Estimated by a model fitted to DFT

crystal; space group; case; method; remark; result
hexagonal BN; -; substitutional C on the N site directly beside Ge on the B sublattice; surrogate HSE06; -; charge-neutral pair binding energy 3.17 eV
bulk 2H-WSe2; -; nearest-neighbor pair of an O atom at an interstitial site and substitutional In on the W sublattice; ML-predicted HSE06; -; binding energy evaluated at the conduction band's bottom -0.38 eV
zinc-blende GaSb; F-43m; Al_Ga-Na_Ga complex; ML-estimated HSE06; -; neutral binding energy 0.1 eV
wurtzite ZnO; P63mc; P on Zn's site next to Sn on Zn's site; surrogate HSE06; -; binding energy (attraction positive) for P_Zn(+3) + Sn_Zn(+2) → P_Zn–Sn_Zn(+5) -2.17 eV
InP; F-43m; Bi in interstitial configuration with charge -1, zinc-blende; surrogate r2SCAN; -; diffusion barrier 0.91 eV
fluorite CaF2; -; Se occupying one F site next to interstitial Co; surrogate HSE06; shallow levels aren't counted; +5/+4 thermodynamic level below the CBM 8.48 eV
α-Al2O3; -; interstitial Cu next to interstitial O; surrogate HSE06; shallow levels aren't counted; transition level above valence band (0/-1) 4 eV
silicon; -; Mn atom at an interstitial site in charge state +2; surrogate HSE06; -; hopping barrier for long-range diffusion 0.73 eV
rutile SnO2; P42/mnm; substitutional Si on the Sn site as a nearest neighbour of substitutional Mg on the Sn site; ML-HSE06; shallow levels aren't counted; ε(0/-1) referenced to the valence band edge 1.15 eV
monoclinic HfO2; P21/c; nearest-neighbor pair of a Be atom at an interstitial site and S in place of one O atom; estimated HSE06; -; binding energy, neutral complex from neutral partners 0.45 eV
rhombohedral LaAlO3; R-3c; germanium replacing a lanthanum atom next to tungsten at an aluminum site; ML-estimated HSE06; -; complex binding energy, Ge_La(-1) + W_Al(0) → Ge_La–W_Al(-1) 0.7 eV
wurtzite AlN; -; nearest-neighbour pair of one Sb atom in place of a host Al atom and Ge on the Al sublattice; ML-predicted HSE06; -; binding energy with pair and constituents neutral 0.8 eV